Surrogate-model predictions

formula; space group; case; method; remark; result
baddeleyite-type HfO₂; -; hafnium-yttrium pair (Hf_O–Y_Hf); ML-HSE06; shallow levels aren't counted; (+/0) level relative to the valence band maximum 3.88 eV
HfZrO₄; Pc; titanium-manganese pair (Ti_Hf–Mnᵢ), an ordered alloy; ML-predicted HSE06; -; complex binding energy for (Ti_Hf-Mnᵢ)• formed from Ti_Hf× + Mnᵢ• (energy cost of separating the pair) 0.7 eV
h-BN; P6₃/mmc; iodine-nickel pair (I_N–Niᵢ); surrogate HSE06; -; complex binding energy for (I_N-Niᵢ)••• formed from I_N•• + Niᵢ• (energy cost of separating the pair) -1.32 eV
InGaZnO4; P2/m; Nb on Zn's site next to a vacancy of In, an ordered alloy; ML-estimated HSE06; -; complex binding energy for Fermi level in the middle of the gap (energy cost of separating the pair) 3.17 eV
monoclinic ZrO₂; P2₁/c; nitrogen-tellurium pair (N_O–Te_O); ML-estimated HSE06; -; complex binding energy for (N_O-Te_O)′ formed from N_O′ + Te_O× (energy cost of separating the pair) 0.24 eV
alpha-Al₂O₃; -; copper-sodium pair (Cuᵢ–Naᵢ); ML-predicted HSE06; -; complex binding energy for neutral defects (energy cost of separating the pair) 2.53 eV
wurtzite GaN; -; fluorine-carbon pair (F_N–Cᵢ); ML-HSE06; shallow levels aren't counted; (4+/2+) level's depth below the conduction band minimum 3.1 eV
2H-WSe2; P63/mmc; vacancy of W next to interstitial Be; surrogate HSE06; -; complex binding energy for (V_W-Beᵢ)′ formed from V_W′′ + Beᵢ• (energy cost of separating the pair) 2.73 eV
α-quartz SiO2; P3221; Nb on Si's site next to Y on Si's site; ML-estimated HSE06; shallow levels aren't counted; (−/2−) level relative to the valence band maximum 6.82 eV
bixbyite In₂O₃; -; cadmium-magnesium pair (Cd_In–Mg_In); ML-predicted HSE06; -; complex binding energy for (Cd_In-Mg_In)× formed from Cd_In× + Mg_In× (energy cost of separating the pair) 1.02 eV
rock salt MgO; -; Pᵢ migration, 5+ charge state; ML-predicted r2SCAN; -; migration barrier 3.38 eV
wurtzite ZnO; P6₃mc; chlorine-beryllium pair (Cl_O–Beᵢ); ML-predicted HSE06; shallow levels aren't counted; (3+/+) level relative to the valence band maximum 2.32 eV
4H-SiC; -; hydrogen-copper pair (H_Si–Cuᵢ); surrogate HSE06; -; complex binding energy for (H_Si-Cuᵢ)′ formed from H_Si′′ + Cuᵢ• (energy cost of separating the pair) 2.91 eV
β-Ga₂O₃; -; potassium-silicon pair (K_Ga–Si_Ga); estimated HSE06; -; complex binding energy for Fermi level at the host's own trapped hole's level (energy cost of separating the pair) 0.11 eV
α-Ge; -; tellurium-germanium pair (Te_Ge–Geᵢ); surrogate HSE06; -; complex binding energy for Fermi level at the valence band maximum (energy cost of separating the pair) -0.67 eV
zinc blende SiGe; F4̄3m; arsenic-bismuth pair (As_Si–Bi_Ge), an ordered alloy; ML-estimated HSE06; shallow levels aren't counted; (2+/+) level relative to the valence band maximum 0.69 eV
anatase TiO₂; I4₁/amd; tin-fluorine pair (Sn_Ti–Fᵢ); ML-estimated HSE06; -; complex binding energy for (Sn_Ti-Fᵢ)′ formed from Sn_Ti× + Fᵢ′ (energy cost of separating the pair) 0.03 eV
diamond cubic Si; -; tellurium-lithium pair (Te_Si–Liᵢ); ML-HSE06; -; complex binding energy for (Te_Si-Liᵢ)••• formed from Te_Si•• + Liᵢ• (energy cost of separating the pair) -0.74 eV
zinc blende GaAs; -; copper-lithium pair (Cu_Ga–Li_Ga); ML-estimated HSE06; -; complex binding energy for Fermi level in the middle of the gap (energy cost of separating the pair) -0.47 eV
w-AlN; -; oxygen-tantalum pair (O_N–Ta_Al); ML-HSE06; shallow levels aren't counted; (+/0) level's depth below the conduction band minimum 1.22 eV
zircon (ZrSiO₄); -; germanium-lanthanum pair (Ge_Si–La_Si); surrogate HSE06; -; complex binding energy for (Ge_Si-La_Si)× formed from Ge_Si× + La_Si× (energy cost of separating the pair) 0.09 eV
rutile GeO₂; -; hafnium-copper pair (Hf_Ge–Cuᵢ); ML-HSE06; -; complex binding energy for (Hf_Ge-Cuᵢ)• formed from Hf_Ge× + Cuᵢ• (energy cost of separating the pair) 0.23 eV
ZnTe; F-43m; Mg on Zn's site next to interstitial Co; ML-predicted HSE06; shallow levels aren't counted; (0/−) level relative to the valence band maximum 2.16 eV
SnO2; P42/mnm; Ge migration by the interstitial mechanism, rutile, charge +4; estimated r2SCAN; -; migration barrier 0.71 eV